Predictions of a model fitted to DFT for known or invented materials (not simulated directly)

Within ML-r2SCAN meta-GGA, Sr and Al on each other's sites in Ba4SrAl6 in No. 187 (charge: 0) is found to have a swap energy ΔE_swap for two nearby atoms of 1.5 eV.

Within ML-r2SCAN+rVV10, the TaN (110)–ML SnO interface is found to have an unrelaxed separation energy per unit area of 1.9 J m⁻².

Within ML-r2SCAN with HSE06 band edges, the interface between ErAu and AlN (10-10) (remark: this method failed a lab check; 4f levels left out) is found to have an electron injection barrier of 2.5 eV.

Within ML-r2SCAN+rVV10, BiB4O6(OH)3 in No. 2 is found to have a B0 of 44 GPa.

A (001) slab of ReFe15P64 in No. 5 (from the bulk band edges) was studied in ML-HSE06 hybrid DFT, where its valence band maximum below the vacuum level equals 5.5 eV.

A (211) slab of Te2Os in No. 140 was studied in ML-r2SCAN+rVV10, where its work function Φ equals 4.7 eV.

Li replacing Mg (Li(Mg)) in Mg2Ga4Si5O18 in No. 66 was studied in an ML model of the study of a defect (r2SCAN, against HSE06's band edges) (remark: further charges may be stable), where its E_f(defect) at EF = (EV + EC)/2 for the most favorable chemical potentials equals 0.7 eV.

Within ML-r2SCAN+rVV10, amorphous Sb31Ge15Si29Te25 (remark: a learned potential made the glass) is found to have a formation energy of 0.1 eV per atom.

Within ML-r2SCAN+rVV10 with HSE06 band edges, the Sn (100)–ML MoSSe (S side down) interface (remark: this method failed a lab check) is found to have an electron injection barrier of 0.3 eV.

Within ML-HSE06 hybrid DFT, amorphous Sr54Si24Al22 oxynitride with 12% N (remark: a learned potential made the glass) is found to have a predicted bandgap with tail states of 3.9 eV.

barium pyrocarbonate in No. 63 was studied in ML-r2SCAN meta-GGA, where its electron effective mass m* equals 1.5 m0.

Within ML-r2SCAN meta-GGA, a (010) slab of BeInAsS in No. 31 is found to have a valence band maximum below the vacuum level of 5.3 eV.

Within ML-r2SCAN meta-GGA, Ca2Bi2(AsO4)(PO4)2Cl in P1 is found to have a shear modulus of 31 GPa.

amorphous Si69La31 was studied in ML-r2SCAN meta-GGA (remark: a learned potential made the glass; the modulus is about 15% above a fully relaxed glass's), where its E-modulus equals 68 GPa.

Fm-3m LuS(100) on I-42d ZnSnAs2(110) was studied in ML-r2SCAN+rVV10 (remark: this method failed a lab check), where its W_sep equals 1.4 J m⁻².

Within ML-HSE06 hybrid DFT, CsRbMoS4 in P21/m is found to have a predicted E_gap of 2.5 eV.

Within ML-r2SCAN meta-GGA, Zr2Rh5In in No. 55 is found to have a ħω_p of 3.2 eV.

Within ML-HSE06 with spin–orbit coupling, GaAs0.5Sb0.5/Zn0.1875Mg0.8125Se0.75Te0.25 on InAs(001) (remark: this method failed a lab check) is found to have a conduction band lineup (second layer measured from the first layer) of 0.7 eV.

Within ML-r2SCAN meta-GGA, CaZn2Ga4 in No. 12 is found to have a ħω_p of 5.5 eV.

Within ML-HSE06 with spin–orbit coupling, the SiGe (Ge fraction 0.9375)/GaPSb (Sb fraction 0.75) heterojunction (substrate: GaAs(110)) (remark: this method failed a lab check) is found to have a valence band lineup (first layer measured from the second layer) of -0.3 eV.

A neutral O vacancy in Ti4Si2Bi3O3 in Pmma (O-rich) was studied in ML-r2SCAN meta-GGA, where its ΔEf equals 5.3 eV.

Within ML-r2SCAN+rVV10 with HSE06 band edges, I4/m Nb5Se4(100) on Cmcm Al2TiO5(010) (remark: this method failed a lab check) is found to have an electron injection barrier of 0.4 eV.

SrAg6Pt in R-3m was studied in ML-r2SCAN meta-GGA, where its shear modulus equals 25 GPa.

Within ML-r2SCAN+rVV10 with HSE06 band edges, the PbFCl-type CaHBr (001)/c-BN (100) interface is found to have a valence band lineup (film measured from the substrate) of -0.9 eV.

Y2Al20V3Ni11 in P63 was studied in ML-r2SCAN meta-GGA, where its ħω_p equals 1.8 eV.

(GeO2)0.66(ZrO2)0.27(SiO2)0.07 glass was studied in ML-r2SCAN+rVV10 (remark: a learned potential made the glass), where its E-modulus equals 66 GPa.

An O vacancy defect (Vac(O)) in C2TiO6 in No. 15 (in the growth limit that most favours this defect) was studied in ML-r2SCAN with HSE06 band edges (remark: further charges may be stable), where its defect formation energy with EF halfway between the VBM and CBM equals 0.3 eV.

HfTl2Si2GeO9 in No. 2 (300 K) was studied in ML-r2SCAN+rVV10, where its lattice thermal conductivity κl in the absence of isotopic disorder equals 0.9 W/(m·K).

A (110) slab of Cu2ZrGa in No. 225 was studied in ML-RPBE, where its DFT-RPBE adsorption energy E_ads of H equals -0.7 eV.

Within ML-r2SCAN with HSE06 band edges, the interface between CuTe and α-Ga2O3 (0001) (remark: this method failed a lab check) is found to have an electron injection barrier of 2.1 eV.

Within ML-r2SCAN with HSE06's shift, Ga26Ge41Sb4Se29 glass (remark: a learned potential made the glass; this method failed a lab check) is found to have a predicted E_Tauc of 0.7 eV.

A (02-21) slab of Sc4ZnY3 in No. 166 was studied in ML-r2SCAN meta-GGA, where its surface energy γ equals 1.2 J m⁻².